Estimates, from a fitted model

# ML-estimated energy gap [eV]; ML-estimated high-frequency dielectric constant
LiAlCdTe3 = 2.43, 6.2
K3Ga3Si7S20 = 3.72, 4.48
Ba0.99Sr0.01O = 4.27, 3.82
Pr0.98Y0.02CrO3 = 3.12, 5.00
KCa0.6Hg0.4Br3 = 3.59, 3.06
Ba5V3O12(O2) = 3.48, 3.62
YAgSe2 = 1.86, 7.2
CeP4.9As0.1O14 (P1) = 4.56, 2.53
Y0.42Al0.58N = 3.99, 5.1
Al0.8Ga0.2CuO2 (R-3m) = 3.25, 4.82
ScSb3Cu0.03Te5.97 = 0.41, 26.6
BaPrKO3 = 4.41, 3.69
P2Mn4Te6O21 = 3.56, 3.83
Cs2Zn3(SnS4)2 (Aea2) = 2.98, 4.42
CsSr7Ta3N10 = 2.36, 4.98
Rb4Tl9(BiS3)4 = 1.43, 8.1